Surrogate-model predictions

With surrogate r²SCAN+rVV10, we obtain for tetragonal MoO$_{2}$(100) on top of cubic Rb$_{2}$S(110) (remark: this method failed a lab check: work of separation) a separation work of 0.56 J m-2.
With surrogate r²SCAN+rVV10, we obtain for Mo(110) on Ti-ended Ti2GaC(0001) (211 MAX structure) (remark: this method has passed no lab check, and failed one on pairs that react) an ideal work of separation (W$_{sep}$) of 5 J m-2.
Calculations on tetragonal BiOCl(001) on top of cubic LiCl(100) with surrogate r²SCAN+rVV10 yield a separation work of 0.19 J m-2.
Calculations on AlB2-type YSi$_{2}$(11$\bar{2}$0) on top of trigonal MgBr$_{2}$(0001) with surrogate r²SCAN+rVV10 (remark: this method failed a lab check: work of separation) yield a separation work of 0.25 J m-2.
Calculations on hexagonal Ta$_{4}$AlC$_{3}$(0001) on top of cubic AcH$_{2}$(110) with surrogate r²SCAN+rVV10 yield a separation work of 1.45 J m-2.
Calculations on cubic LaNi$_{2}$(100) on top of AlB2-type ThNi$_{2}$(10$\bar{1}$1) with surrogate r²SCAN+rVV10 yield a separation work of 2.69 J m-2.
With surrogate r²SCAN+rVV10, we obtain for Fd-3m HfMo2(111) on P2/c ScNbO4(010) (remark: this method failed a lab check: work of separation) a separation work of 2.27 J m-2.
Calculations on CrB-type TaB(010) on top of cubic CoSi$_{2}$(110) with surrogate r²SCAN+rVV10 yield a separation work of 4.87 J m-2.
Calculations on hexagonal Ru$_{7}$B$_{3}$(10$\bar{1}$0) on top of face-centered cubic Ag(100) with surrogate r²SCAN+rVV10 yield a separation work of 2.85 J m-2.
With surrogate r²SCAN+rVV10, we obtain for phase III KNO$_{3}$(11$\bar{2}$0) on top of cubic ZnS(110) a separation work of 0.31 J m-2.
With surrogate r²SCAN+rVV10, we obtain for hexagonal TaB$_{2}$(10$\bar{1}$1) on top of tetragonal Ca$_{4}$Sb$_{2}$O(001) (remark: this method failed a lab check: work of separation) a separation work of 1.12 J m-2.
With surrogate r²SCAN+rVV10, we obtain for hexagonal HfB$_{2}$(0001) on top of cubic Ir(111) a separation work of 6.34 J m-2.
With surrogate r²SCAN+rVV10, we obtain for tetragonal WSi$_{2}$(110) on top of γ′-Cu$_{3}$Al(100) a separation work of 3.57 J m-2.
With surrogate r²SCAN+rVV10, we obtain for γ′-Cu$_{3}$Al(001) on top of tetragonal MoO$_{2}$(101) a separation work of 2.08 J m-2.
With surrogate r²SCAN+rVV10, we obtain for trigonal TiTe$_{2}$(0001) on top of L12 ScRh$_{3}$(100) a separation work of 1.9 J m-2.
Calculations on Fm-3m CoSi2(110) on P213 RhSi(110) with surrogate r²SCAN+rVV10 yield a separation work of 3.08 J m-2.